ML estimates for real and hypothetical materials (not calculations):

| Compound | Symmetry | System | Theory | γ_surf [J m-2] |
|---|---|---|---|---|
| Fe4Co9Al3 | Pm-3m | (1 1 1) face | ML-PBEsol | 2.87 |
| CdSN2 | P63/mmc | (0001) surface | ML-r²SCAN | 0.20 |
| Li19Cd10In2Sn8SbS39 | P1 | (0 0 1) face | ML-r²SCAN | 0.41 |
| YAu2Ge2 | I4/mmm | (1 0 3) face | ML-r²SCAN | 0.62 |
| ordered Al2.5In2Ga2.5Zn | P4/mbm | (2 2 1) face | ML-r²SCAN | 0.58 |
| Ga2Co7NiGe4 | C2/m | (1 0 0) face | ML-r²SCAN | 1.42 |
| YRh6Sb4 | P-6m2 | (10-10) face | ML-r²SCAN | 1.26 |
| Zr24SiO47 | P1 | (1 0 -1) face | ML-r²SCAN | 1.30 |